We used a machine-learned model to estimate what the named method would give for every value below; these are not calculations or measurements. Some random noise has been added.

Next is the first-neighbour pair formed by Cr substituting for Si and C on the Ge sublattice in SiGe, ordered as zinc blende (the real alloy is random) (remark: all defects neutral), where ML-HSE06 puts the pair binding energy at 1.28 eV.
ML-HSE06 predicts the pair stabilization energy (energy saved by combining two neutral defects into a neutral complex) for Y substituting for Si as a nearest neighbour of Co at a site normally held by Si in SiGe, ordered as zinc blende (the real alloy is random) to be about 1.0 eV.
Evaluating the total binding energy (neutral cluster relative to all its separate neutral parts, positive if bound) for the dopant-decorated vacancy S2B2V in silicon with ML-HSE06 gives 6.9 eV.
Next is a single Na interstitial directly beside the Cr_i defect in silicon, where ML-HSE06 puts the defect-pair binding energy (all species neutral, positive for attraction) at about 0.7 eV.
The ML-HSE06 value of the attachment energy (one extra neutral interstitial joining a neutral cluster, positive if bound) for the Ru interstitial bound to a single GaV defect in silicon is 3.8 eV.
Result for Na on the Ge sublattice immediately neighbouring vanadium occupying one Si site in SiGe, ML-HSE06 level, neutral-state binding energy: 2.8 eV.
System: F at an interstitial site attached to a complex of one vacancy and one As on adjoining lattice sites in Ge; functional: ML-HSE06; sequential binding energy (energy with which the preformed neutral cluster holds one further neutral interstitial): 1.94 eV.
For SiGe, ordered as zinc blende (the real alloy is random) with a single Al atom replacing Ge sitting right next to interstitial W (remark: all defects neutral), the binding energy at the ML-HSE06 level of theory is about 1.4 eV.
Evaluating the neutral-pair binding energy for a single Hf interstitial and substitutional H in adjacent positions in the Si lattice with ML-HSE06 gives about 3.30 eV.
The pair stabilization energy (energy saved by combining two neutral defects into a neutral complex) that ML-HSE06 assigns to a substitutional H atom and Cd occupying one Ge site side by side in Ge is about 1.72 eV.
Within the ML-HSE06 approximation, the cluster binding energy (isolated neutral vacancy and dopants minus the neutral cluster) for the dopant-decorated vacancy Si2InV in germanium takes the value about 1.4 eV.
For reference, the ML-HSE06 neutral-interstitial binding energy for Ag at an interstitial site bound to a vacancy with three C on neighbouring lattice sites in silicon is 4.43 eV.
In the case of a single Ag atom replacing Si paired with a single La atom replacing Si at nearest-neighbour distance in SiGe, ordered as zinc blende (the real alloy is random), the binding energy (cost of moving the two defects far apart, all species neutral) from ML-HSE06 is about 1.0 eV.
ML-HSE06 predicts the pair binding energy for one Cr atom in place of a host Si atom as a nearest neighbour of a single In atom replacing Ge in SiGe (F-43m) (remark: all defects neutral) to be 0.0 eV.
With the ML-HSE06 functional, the neutral binding energy (referenced to the two isolated neutral defects, positive if pairing is favoured) for a pair of adjacent defects in germanium comprising interstitial Ti and a substitutional Sn atom works out to 0.5 eV.
